Neural-network predictions (not simulated directly)

a samarium/c-BN(001) stack was studied in ML-r2SCAN with HSE06 band edges (remark: this method failed a lab check; 4f levels left out), where its n-type SBH equals 3.5 eV.

a nickel disilicide/O-terminated diamond(111) stack was studied in ML-r2SCAN with HSE06 band edges (remark: this method failed a lab check), where its n-type SBH equals 3.0 eV.

a ScPd/β-Ga2O3(010) stack was studied in ML-r2SCAN with HSE06 band edges (remark: this method failed a lab check), where its n-type SBH equals 0.1 eV.

a CaAu5/silicon(110) stack, with interfacial W was studied in ML-r2SCAN with HSE06 band edges (remark: this method failed a lab check), where its n-type SBH equals 0.6 eV.